Crystal; Symmetry; Theory; Remark; Result
YNb on amorphous Al2O3; -; ML-r2SCAN; a learned potential made the glass; unrelaxed interfacial separation energy per unit area 3.44 J/m2
Mo (110)/orthorhombic perovskite-structured LaInO3 (100); -; ML-r²SCAN+rVV10; this method failed a lab check; work of separation 2.73 J/m2
Y6Ni6GeW6O29; #1; ML-r²SCAN+U; -; αV/3 at 300 K 7.0 10⁻⁶/K
NbV4B6; Cmmm; ML-r2SCAN; -; formation enthalpy -0.87 eV atom⁻¹